Estimated by a model fitted to DFT

compound  space group  case  method  remark  result
silicon  -  Li_Si with a neighbouring V_Si in the 0 charge state  surrogate HSE06  -  long-range migration barrier 1.58 eV
beta-Ga2O3  C2/m  Ti atom occupying a Ga site paired with an extra, interstitial Li atom  ML-HSE06  -  complex binding energy for total charge +2 -0.38 eV
diamond  -  Bi on interstitial sites in the +1 charge state  estimated r2SCAN  -  migration enthalpy 5.8 eV
α-quartz SiO2  -  Mg atom occupying a Si site next to Sb substituting for Si  ML-HSE06  shallow levels aren't counted  transition level above valence band (0/-1) 2.29 eV
wurtzite AlN  -  Re at a site normally held by Al next to a single Hf atom replacing Al  ML-estimated HSE06  -  charge-conserving binding energy for Hf_Al(0) + Re_Al(-1) → Hf_Al–Re_Al(-1) 1.22 eV
wurtzite GaN  P63mc  nearest-neighbour pair of Ga at an interstitial site and substitutional F on the N site  ML-estimated HSE06  -  neutral binding energy 1.93 eV
fluorite CeO2  -  N interstitial beside Al substituting for Ce  ML-estimated HSE06  shallow levels aren't counted  transition level for +4/+2 relative to the VBM 1.04 eV
CuAu-I ordered InGaAs2  -  nearest-neighbor pair of an O interstitial and Mn replacing an In atom, an ordered alloy  ML-HSE06  -  binding energy of the neutral pair 0.36 eV
crystalline InGaZnO4, with Ga and Zn ordered in rows  -  Ti_Zn-Zn_Ga complex  estimated HSE06  -  complex binding energy with E_F at mid-gap 0.78 eV
3C-SiC  -  H interstitial in the first coordination shell of Be on the C sublattice  ML-HSE06  -  binding energy of the pair in charge state +1 1.63 eV
polar orthorhombic HfO2  -  As_Hf substitutional defect and C on the O sublattice on neighbouring sites  surrogate HSE06  -  pair binding energy (As_Hf(+1) + C_O(+2) → As_Hf–C_O(+3)) 2.75 eV
α-Al2O3  R-3c  H_i defect next to a single Si atom replacing O  ML-HSE06  shallow levels aren't counted  transition level above valence band (0/-1) 3.92 eV
zinc-blende CdTe  -  Ge on Cd's site next to a vacancy of Te  ML-HSE06  -  stabilization energy of the pair in Ge_Cd(0) + v_Te(0) → Ge_Cd–v_Te(0) 0.78 eV
Si3N4  P63/m  diffusing B interstitials [+3], β-phase  estimated r2SCAN  -  migration energy 0.74 eV
hexagonal La2O3  P-3m1  complex of one Sr atom in place of a host La atom and Mo at a site normally held by La at nearest-neighbour separation  ML-estimated HSE06  shallow levels aren't counted  position of the +1/0 level above the VBM 2.59 eV
GaSb  F-43m  Sn_int in the +1 charge state, zinc-blende  ML-predicted r2SCAN  -  diffusion barrier 0.95 eV
cubic In2O3  -  V_O-Mn_i complex  estimated HSE06  -  binding energy (positive if they attract) (v_O(+1) + Mn_i(0) → v_O–Mn_i(+1)) 0.88 eV
m-ZrO2  -  substitutional Hf on the Zr site paired with Te occupying one O site at nearest-neighbour distance  estimated HSE06  shallow levels aren't counted  +2/0 thermodynamic level (from VBM) 1.91 eV
Au  -  vacancy-assisted Sn on Au sites (with V_Au), fcc  surrogate r2SCAN  -  diffusion barrier 0.69 eV
wurtzite ZnO  -  Mg_Zn-Sr_Zn complex  surrogate HSE06  -  binding energy evaluated at the valence band's top -0.01 eV
quartz-type GeO2  -  tungsten substituting for germanium beside carbon substituting for oxygen  surrogate HSE06  -  pair binding energy at total charge -1 1.84 eV
zinc-blende ZnS  F-43m  empty Zn lattice site with one Mo atom in place of a host Zn atom as its nearest neighbour  ML-predicted HSE06  -  charge-conserving binding energy for Mo_Zn(+2) + v_Zn(-2) → Mo_Zn–v_Zn(0) 1.81 eV
zinc-blende InP  F-43m  K in place of one In atom paired with a missing P atom  ML-estimated HSE06  shallow levels aren't counted  energy of the +1/-1 transition above the valence band top 0.76 eV
hafnon, HfSiO4  -  Ta on the Si site beside C on the O site  ML-predicted HSE06  -  pair binding energy at total charge -2 0.77 eV
rock-salt MgO  -  nearest-neighbor pair of interstitial H and a Sc_Mg substitution  estimated HSE06  -  complex binding energy with E_F at the valence band's top -0.45 eV
Ge  Fd-3m  migration of interstitial Au, diamond-cubic, charge +1  ML-r2SCAN  -  diffusion barrier 0.18 eV
HfZrO4  Pc  Zn on Zr's site next to interstitial C, an ordered alloy  ML-predicted HSE06  -  complex binding energy, Zn_Zr(0) + C_i(+4) → Zn_Zr–C_i(+4) 1.67 eV
bulk hexagonal BN  -  Mn on B's site next to interstitial Cu  ML-estimated HSE06  shallow levels aren't counted  ε(-1/-2) − E_V 5.42 eV
rutile SnO2  P42/mnm  complex of a vacancy on the O site and interstitial Cu  surrogate HSE06  -  binding energy of the complex formed via v_O(0) + Cu_i(+1) → v_O–Cu_i(+1) 1.07 eV
2H-WS2  -  substitutional As on the W site with the Nb_W substitutional defect as its nearest neighbour  ML-HSE06  -  binding energy of the complex formed via As_W(0) + Nb_W(-1) + h⁺ → As_W–Nb_W(0) 0.07 eV